Estimated by a model fitted to DFT

## 4H-carborundum, chlorine-boron pair (Cl_{i}–B_{C})
ML-predicted HSE06 hybrid DFT results
binding energy (positive if they attract) (between neutral defects): 4 eV

## HfO2 in Pca21, Na on Hf's site next to Na on Hf's site
surrogate HSE06 hybrid DFT results
binding energy (positive if they attract) (Fermi level at the host's own trapped hole's level): 0.74 eV